crystal	method	density [g/cm³]
a-Al0.43Si0.3Mg0.27O1.515	an ML model of a learned potential	2.68
a-Si0.27Te0.58Se0.15	an ML model of a learned potential	4.22